Surrogate-model predictions

Calculations on Fddd TiGe2(111) on P63/mmc Ta3AlC2(0001) with ML-predicted r²SCAN+rVV10 yield a separation work of 3.8 J/m^2. Calculations on Imm2 Cu2GeTe3(101) on P63/mmc InSe(0001) with ML-predicted r²SCAN+rVV10 (remark: this method failed a lab check: work of separation) yield a separation work of 0.3 J/m^2. Calculations on hexagonal GaS (0001) grown on rhombohedral KHoS2 (10-11) with ML-predicted r²SCAN+rVV10 yield a separation work of 0.2 J/m^2. With ML-predicted r²SCAN+rVV10, we obtain for hexagonal Be (10-10) grown on delafossite PtCoO2 (0001) a separation work of 6.2 J/m^2. Calculations on P-31m InSiTe3(0001) on I41/a HfGeO4(112) with ML-predicted r²SCAN+rVV10 yield a separation work of 0.4 J/m^2. With ML-predicted r²SCAN+rVV10, we obtain for MoSi2-type TaNi2 (001) grown on γ′-Cu3Al (100) a separation work of 3.8 J/m^2. Calculations on Pbam Y4C5(100) on Pm-3n Mo3Ge(111) with ML-predicted r²SCAN+rVV10 yield a separation work of 2.5 J/m^2. Calculations on cubic CuBr (110) grown on cubic MgSe (100) with ML-predicted r²SCAN+rVV10 yield a separation work of 0.4 J/m^2. Calculations on P4/mmm NbRu(101) on Pnma NiSi(001) with ML-predicted r²SCAN+rVV10 yield a separation work of 4.1 J/m^2. Calculations on hexagonal Hf (10-10) grown on tetragonal CuGaTe2 (103) with ML-predicted r²SCAN+rVV10 (remark: this method failed a lab check: work of separation) yield a separation work of 2.4 J/m^2. Calculations on monoclinic V2O5 (001) grown on tetragonal NbO2 (100) with ML-predicted r²SCAN+rVV10 yield a separation work of 1.1 J/m^2. With ML-predicted r²SCAN+rVV10, we obtain for orthorhombic CaAg (010) grown on bcc Na (110) a separation work of 0.6 J/m^2. Calculations on δ-Ni2Si (001) grown on tetragonal ZrO2 (100) with ML-predicted r²SCAN+rVV10 (remark: this method failed a lab check: work of separation) yield a separation work of 1.7 J/m^2. Calculations on orthorhombic FeAl6 (111) grown on tetragonal W5Si3 (110) with ML-predicted r²SCAN+rVV10 yield a separation work of 3.6 J/m^2. With ML-predicted r²SCAN+rVV10, we obtain for monoclinic TaSb2 (001) grown on tetragonal Ga2AsP (001) [zincblende (100)] (remark: this method failed a lab check: work of separation) a separation work of 2 J/m^2. Calculations on tetragonal Ba2Nb5O9 (001) grown on tetragonal Ca4As2O (001) with ML-predicted r²SCAN+rVV10 (remark: this method failed a lab check: work of separation) yield a separation work of 0.9 J/m^2. With ML-predicted r²SCAN+rVV10, we obtain for R-3m PdCoO2(01-12) on P63/mmc Lu(0001) a separation work of 4.3 J/m^2. With ML-predicted r²SCAN+rVV10, we obtain for orthorhombic AuSn4 (001) grown on hexagonal Al5C3N (0001) (remark: this method failed a lab check: work of separation) a separation work of 0.7 J/m^2. Calculations on Ruddlesden-Popper Ba2ZrS4 (001) grown on orthorhombic Sr2Si (100) with ML-predicted r²SCAN+rVV10 yield a separation work of 0.9 J/m^2. With ML-predicted r²SCAN+rVV10, we obtain for hexagonal HfB2 (10-11) grown on AlB2-type YSi2 (10-11) a separation work of 2.3 J/m^2. With ML-predicted r²SCAN+rVV10, we obtain for orthorhombic TlI (001) grown on orthorhombic BaCl2 (100) a separation work of 0.4 J/m^2. With ML-predicted r²SCAN+rVV10, we obtain for Bi(0001) on BeAl2O4(101) (olivine structure) (remark: this method failed a lab check: a work of adhesion's change between two substrates) an ideal work of separation (W_sep) of 0.5 J/m^2. With ML-predicted r²SCAN+rVV10, we obtain for P42/mnm CrO2(100) on Pm-3m Ti3AlC(100) a separation work of 3.9 J/m^2. Calculations on I-42m Ag2ZnSnS4(110) on R-3m CuCrO2(1-102) with ML-predicted r²SCAN+rVV10 yield a separation work of 0.9 J/m^2.